# Approximate values from a learned model for materials that may not exist (not simulated directly)

ML-r2SCAN with HSE06 band edges run on Y4Hf3O12 [P-1], Zr incorporated on the Y sublattice, in the growth that favours it most (remark: further charges may be stable) finished: defect formation energy at mid-gap = -1.2 eV
ML-r2SCAN+rVV10 with HSE06 band edges run on Tl6SeS2 [P31m], Se monovacancy, in the growth that favours it most (remark: further charges may be stable) finished: defect formation energy at mid-gap = 0.8 eV
ML-r2SCAN+rVV10 with HSE06 band edges run on HfGeSe3 [Pnma], Ge antisite on the Se site, in the growth that favours it most (remark: further charges may be stable) finished: defect formation energy at mid-gap = 2.2 eV
ML-r2SCAN with HSE06 band edges run on Na2SbNbO6 [R3], interstitial H, in the growth that favours it most (remark: further charges may be stable) finished: defect formation energy at mid-gap = -0.2 eV